This document contains no calculations or measurements, only machine-learned estimates of what each named method would give. Some random noise has been added.

The predicted relaxed work of adhesion for Bi(0001) deposited over C at a coverage of 0.62 ML on zircon-type YVO4(100) (remark: this method failed a lab check: a work of adhesion's change between two substrates), using surrogate r2SCAN+rVV10, is about 0.6 J/m².
Entry for a complex of one Pd atom in place of a host W atom and the Cl_Se substitutional defect at nearest-neighbour separation in monolayer WSe2 (remark: all defects neutral): surrogate HSE06 defect-defect binding energy = about 2.54 eV.
Result for the Sn-on-Si substitution at the interface of Si(110) with an overlayer of LaGe (remark: an idealized interface), surrogate r2SCAN level, best-site segregation energy (interface minus semiconductor interior): -0.7 eV.
The predicted interfacial work of separation (both surfaces relaxed, impurity retained by the one that binds it more strongly) for the Cd(0001)/LiNbO3(11-20) (lithium niobate structure) junction incorporating 9.8e14 atoms/cm² of Cl (remark: this method failed a lab check: a work of adhesion's change between two substrates), using surrogate r2SCAN+rVV10, is 0.5 J/m2.
Surrogate r2SCAN | the amorphous Sc0.9Al0.1O1.5/Si(001) interface with an interstitial Zn atom (remark: an idealized interface; a learned potential made the glass) | segregation energy (final minus initial energy as the dopant leaves the semiconductor interior for the best interface site) | about -2.3 eV
For a system consisting of Zn at an interstitial site bound to the dopant-decorated vacancy NV in Si (Fd-3m), the surrogate HSE06 sequential binding energy (energy with which the preformed neutral cluster holds one further neutral interstitial) is 4.9 eV.
With surrogate r2SCAN+rVV10, the relaxed separation work for an interface holding 2/3 ML of B between Ag(001) and tugarinovite-type WO2(111) (remark: this method has passed no lab check, and failed one on pairs that react) is about 1.18 J/m².
According to surrogate r2SCAN, the segregation energy per atom (most stable interface position minus a position inside the semiconductor) for the BaGe6/Si(110) interface with substitutional C (remark: an idealized interface) equals -0.37 eV.
For a system consisting of the C_i defect located at the Si(111)/Ir2Si boundary (remark: an idealized interface), the surrogate r2SCAN segregation energy (final minus initial energy as the dopant leaves the semiconductor interior for the best interface site) is -1.7 eV.
The value we adopt for the surrogate HSE06 neutral binding energy (referenced to the two isolated neutral defects, positive if pairing is favoured) of the first-neighbour pair formed by one Ni atom adsorbed on the sheet and one Pd atom adsorbed on the sheet in monolayer WS2 is 1.24 eV.
Estimated relaxed adhesion energy (work per area to split the interface, minimized over which surface keeps the impurity) for the Au(111)-on-Ti-ended PbTiO3(100) (tetragonal perovskite structure) interface carrying Mg impurities at 9.2e14 cm⁻² (remark: not checked against measurements) (surrogate r2SCAN): 0.97 J/m2.
With exchange and correlation described by surrogate HSE06, the pairwise binding energy for As on a host lattice site with As substituting for Ge as its nearest neighbour in germanium (remark: all defects neutral) is about 0.6 eV.
Evaluating the neutral binding energy (referenced to the two isolated neutral defects, positive if pairing is favoured) for the 1NN complex of P at a site normally held by O with interstitial F in SrTiO3 (I4/mcm) with surrogate HSE06 gives 1.6 eV.
